ML-r2SCAN predicts that LaNi2Ge2 (I4/mmm) has a plasma frequency of 4.7 eV.
ML-r2SCAN predicts that YLa$_8$ (#11) has a plasma frequency of 2.3 eV.
ML-r2SCAN gives Ba$_2$AgAl$_7$ (#115) a plasma energy in r2SCAN of 3.5 eV.
ML-r2SCAN, from the Fermi surface predicts that CsLiCd$_5$GaP$_2$ (#12) has a mean plasma frequency of 3.1 eV.
ML-r2SCAN gives Zr$_2$Co$_2$Sn (#65) a plasma frequency of 3.1 eV.
ML-r2SCAN predicts that Sr$_4$PtIn (#73) has a plasma frequency of 2.2 eV.
an ML model of the bands' velocities (r2SCAN, with PBEsol's spin-orbit correction) predicts that Ta$_3$Po$_2$ (#139) has a plasma energy in r2SCAN of 3.9 eV.
ML-r2SCAN gives SrInAs$_2$ (#62) a plasma frequency of 1.9 eV.
ML-r2SCAN predicts that Ba$_4$Al$_2$N (#141) has a plasma frequency of 1.8 eV.
ML-r2SCAN gives TiZnCr$_2$Co$_3$Mo$_3$N$_2$ (#156) a plasma frequency of 1.8 eV.
ML-r2SCAN gives Hf$_2$Mg$_2$Sc$_3$Fe$_3$ (#11) a plasma frequency of 2.0 eV.
ML-r2SCAN predicts that NbTeS$_4$ (#36) has a plasma frequency of 2.2 eV.
ML-r2SCAN predicts that RhPt$_3$Ga (#63) has a plasma frequency of 3.8 eV.
ML-r2SCAN gives Hf6Rh2Cu (P-3m1) a plasma frequency of 3.4 eV.
ML-r2SCAN predicts that Sr4In6Bi2Pd7Pt (P-4m2) has a plasma frequency of 4.1 eV.
ML-r2SCAN+rVV10 predicts that Nd3InO (P-4m2) has a plasma frequency of 3.0 eV.